All results below come from a machine-learned surrogate that estimates what the named method would give; none is a calculation or measurement. Some random noise has been added.

According to ML-predicted HSE06, the pair binding energy (energy of the isolated neutral defects minus that of the neutral pair) for the first-neighbour pair formed by a substitutional Ti atom and a single Mo atom replacing Si in silicon equals 1.7 eV.
The ML-predicted HSE06 functional places the binding energy of the added interstitial for an interstitial Ti atom attached to a vacant site bordered by one N in substitutional positions in Ge (remark: all defects neutral) at about 4.7 eV.
Here the overall binding energy for the vacancy-dopant cluster NBi3V in silicon (remark: all defects neutral) is given by ML-predicted HSE06 as 7.7 eV.
Property: trapping energy (energy released when the neutral cluster binds one more neutral interstitial); system: interstitial Ag added to the vacancy-dopant cluster Sn2V in germanium; ML-predicted HSE06 value: about 2.7 eV.
In the ML-predicted HSE06 description of Re on a host lattice site in the first coordination shell of an interstitial N atom in Si (Fd-3m), the neutral-pair binding energy (positive when the pair is more stable than its separate neutral parts) is about 1.4 eV.
Entry for a defect pair in SiGe (F-43m) with a single Ta atom replacing Ge next to one Ta atom in place of a host Si atom: ML-predicted HSE06 pairing energy (isolated neutral defects minus neutral pair, positive if bound) = 2.0 eV.
Our ML-predicted HSE06 estimate of the defect binding energy (pair and separate parts all uncharged, positive means bound) for one Nb atom in an interstitial position directly beside Na on a host lattice site in Ge (Fd-3m) is 2.84 eV.
